Output of a DFT surrogate for real and hypothetical materials (not calculations)

Calculations on triclinic GdYLa2O6 (space group P-1) with ML-r²SCAN0 (remark: without LO-TO splitting) yield a highest Γ-point phonon frequency of 610 cm-1.

With ML-r²SCAN0, we obtain for cubic Ca3Sr2Ge5O15 (space group P-43n) (remark: without LO-TO splitting) a highest Γ-point phonon frequency of 881 cm-1.

Calculations on hexagonal Y3Zr (space group P6_3/mmc) with ML-DFT (r2SCAN) (remark: without LO-TO splitting) yield a highest Γ-point phonon frequency of 155 cm-1.

Calculations on orthorhombic PbFe2Se4 (space group Ama2) with ML-DFT (r2SCAN) (remark: without LO-TO splitting) yield a highest Γ-point phonon frequency of 283 cm-1.

Calculations on Ca2CrSbO6 (space group Pmc21) with ML-DFT (r2SCAN) (remark: without LO-TO splitting) yield a highest Γ-point phonon frequency of 758 cm-1.

Calculations on Na2PbSnF6 (space group R3) with ML-r²SCANh (remark: without LO-TO splitting) yield a highest Γ-point phonon frequency of 441 cm-1.

With ML-DFT (r2SCAN), we obtain for C2H4LiN5O6 (space group C2/c) (remark: without LO-TO splitting) a highest Γ-point phonon frequency of 3441 cm-1.

With ML-r²SCAN+U, we obtain for triclinic Fe3Na5Sb2O10 (space group P1) (remark: without LO-TO splitting) a highest Γ-point phonon frequency of 636 cm-1.

Calculations on orthorhombic MgGeN2 (space group Pna2_1) with ML-DFT (r2SCAN) (remark: without LO-TO splitting) yield a highest Γ-point phonon frequency of 781 cm-1.

Calculations on monoclinic V2MnBaO7 (space group P2_1/c) with ML-r²SCAN+U (remark: without LO-TO splitting) yield a highest Γ-point phonon frequency of 945 cm-1.

With ML-DFT (r2SCAN), we obtain for AgCdPS4 (space group Pc) (remark: without LO-TO splitting) a highest Γ-point phonon frequency of 542 cm-1.

Calculations on trigonal Gd3CsTe4SN2 (space group P3m1) with ML-r²SCAN+rVV10 (remark: without LO-TO splitting) yield a highest Γ-point phonon frequency of 942 cm-1.